According to ML-r2SCAN+rVV10, Fm-3m Au(110) on P21/m Bi2Al4S9(001) (remark: this method failed a lab check) has a work of separation W_sep of 0.86 J/m2.
According to ML-r2SCAN with HSE06 band edges, a ScPd₃ contact on In₂AsP(001) (remark: this method failed a lab check) has an electron injection barrier of -0.09 eV.
At the ML-DFT-r2SCAN level, the Eu₂CuTe₂Au (100) surface in #75 shows a vacuum work function of 3.44 eV.
According to ML-r2SCAN+rVV10 with HSE06 band edges, Na₂O(111) (Fm3̄m) grown on CdS(101̄0) (P6₃mc) has a VBO (film − the substrate) of 0.40 eV.
According to ML-DFT-HSE06, SeF2 in P42/mnm has an estimated energy gap of 1.19 eV.
At the ML-r2SCAN with hybrid band edges level, amorphous Sr0.8Y0.2O1.1 on GaN (remark: a learned potential made the glass; this method failed a lab check) shows a CBO (barrier for electrons) of 1.14 eV.
According to ML-r2SCAN+rVV10, the (012) surface of CS2 in Cmce has a surface energy per unit area of 0.11 J/m2.
At the ML-DFT-r2SCAN level, Mg₂Sn₃Au in #8 shows a plasma frequency of 5.42 eV.
At the ML-DFT-r2SCAN level, Cs₂Pb₂O₃ in #199 shows a total (electronic + ionic) dielectric constant of 9.4.
At the ML-DFT-r2SCAN level, the YHfNbN₄ (010) surface in #14 shows a surface energy per unit area of 1.50 J/m2.
According to ML-DFT-r2SCAN, Al with F in solid solution (400 K) has a free energy of grain boundary segregation of -0.79 eV.
At the ML-r2SCAN+rVV10, quasi-harmonic to first order level, CaYSi₂ in #59 shows a mean linear thermal expansion coefficient at 300 K from r2SCAN of 11.0 ×10⁻⁶ K⁻¹.